Compound & Symmetry & Case & Method & Remark & Result \\
\hline
Si2BAs & Pna21 & - & ML-r²SCAN & - & modulus of rigidity 96 GPa \\
amorphous SiO₂–HfO₂ dielectric stack incorporating a layer of Sr–Cs–O with cation fractions of 75% Sr and 25% Cs & - & - & ML-r²SCAN & a learned potential made the glass; this method failed a lab check; the HfO2 is largely crystalline & gate threshold voltage shift -1.440 V \\
Si₆Se & #166 & neutral Si vacancy defect, Si-rich chemical potentials & ML-r²SCAN & - & energy of formation 2.61 eV \\
interface of GaAs₀.₈₇₅P₀.₁₂₅ with InP, pseudomorphic on GaAs(001) & - & - & ML-HSE06 + SOC & this method failed a lab check & VBO (first layer relative to the second layer) 0.24 eV \\
V(110) on SiO2(110) (rutile structure) & - & - & ML-r2SCAN+rVV10 & this method failed a lab check & interfacial work of separation 2.18 J/m^2 \\
Fd-3m ZrW2(110) on P-4m2 Si3Ge(112) [diamond structure (110)] & - & - & ML-r2SCAN+rVV10 with HSE06 band edges & this method failed a lab check & n-type barrier height 0.32 eV \\
IrHfSiTe₆ & #31 & - & ML-r2SCAN+rVV10 & - & bulk elastic modulus 32.4 GPa \\
a-Ta₁₇.₄Pb₁₂.₄Al₅.₇O₆₄.₅ & - & - & ML-r2SCAN+rVV10 & a learned potential made the glass & mass per unit volume 7.44 g cm⁻³ \\
Ga₃AuSr₂ & #25 & - & ML-r²SCAN & - & bulk elastic modulus 49.3 GPa \\
β-In0.5Ga1.5O3/β-Al0.75In0.5Ga0.75O3 on β-Al0.75Ga1.25O3(010) & - & - & an ML model of a dielectric-dependent hybrid + SOC & this method failed a lab check & VBO (first layer relative to the second layer) 0.00 eV \\
Al2SnO4 & P1 & (010) surface & ML-r²SCAN & - & E_vac − E_VBM 6.02 eV \\
V₂Be₄O₉ & #4 & Be-on-vanadium antisite defect, Δμ at the growth limit of lowest defect ΔHf & ML-r2SCAN with HSE06 band edges & further charges may be stable & defect formation energy at mid-gap 3.65 eV \\
Al₂Cu₂TeS₃ & #5 & vanadium dopant on a Cu site & ML-HSE06 & further charges may be stable & donor level (0/+) above Ev 1.76 eV \\
BiSnPd(0 1 1) & #14 & - & ML-r²SCAN & - & work function Φ 4.28 eV \\
trirutile WV₂O₆ & - & - & ML-HSE06, on the structure from r2SCAN+U & - & clamped-ion dielectric permittivity ε(∞) 6.12 \\
hexagonal Nd₂O₃(0001) deposited on orthorhombic BeSiN₂(010), coincidence cell 2 & - & - & ML-r2SCAN+rVV10 & this method failed a lab check & interfacial work of separation 2.35 J/m^2 \\
In₂Hg₃O₆ & #193 & - & ML-HSE06 with spin-orbit coupling where it matters, over all directions & - & CBM effective mass 0.36 mₑ \\
Ba₄AgGeBiO₁₀ & #81 & neutral Ba vacancy defect, Ba-rich chemical potentials & ML-r²SCAN & - & energy of formation 8.46 eV \\
MoZr₂O₇ & #127 & - & ML-r2SCAN+rVV10 & - & estimated electronic band gap 1.61 eV \\
monazite PrPO₄ & - & calculated at 300 K & ML-r²SCAN & - & isotopically pure κph 3.8 W/(m·K) \\
W₆TiInSi₁₄N₂₈ & #174 & - & ML-r2SCAN+rVV10 & - & enthalpy of formation -1.13 eV/atom \\
In₂Sr₃Si₄ & #12 & - & ML-r²SCAN & - & bulk elastic modulus 50.0 GPa \\
Cu₃FeAl₈Y₂ & #107 & - & ML-r²SCAN & - & bare plasma frequency ωpl 3.68 eV \\
ReTiHfO₆ & #33 & - & ML-r²SCAN & - & static relative permittivity 29.4 \\